Rough figures, taken from calculations and perturbed at random

## silicon, nearest-neighbor pair of S substituting for Si and a B atom occupying a Si site
approximate HSE06 results
energy lowering upon pairing, B_Si(-1) + S_Si(+2) → B_Si–S_Si(+1): 0.55 eV

## θ-Al2O3 in C2/m, vacant oxygen site next to a V_O vacancy
approximate HSE06 results
transition level above valence band (+2/0): 3.33 eV

## monoclinic HfO2 in P21/c, 1NN complex of one Ti atom in place of a host Hf atom with one C atom in place of a host O atom
approximate HSE06 results
remark: C_O–Ti_Hf(+6) may not be converged; the host may rearrange around C_O(+6); C_O(+6) may not be converged
binding energy (positive if they attract) (C_O(+6) + Ti_Hf(0) → C_O–Ti_Hf(+6)): 1.32 eV

## HfZrO4 in Pc, 1NN complex of Ti occupying one Hf site with Sr at a site normally held by Hf, an ordered alloy
approximate HSE06 results
binding energy when E_F lies at mid-gap: 0.36 eV